(01-12)-oriented Ge<sub>3</sub>Al<sub>2</sub> surface in R-3m, No. 166
functional: ML-r²SCAN
γ<sub>surf</sub>: 0.84 J/m²

(010)-oriented Tm<sub>6</sub>Ni<sub>2</sub>Zr surface in Immm, No. 71
functional: ML-r²SCAN
γ<sub>surf</sub>: 1.23 J/m²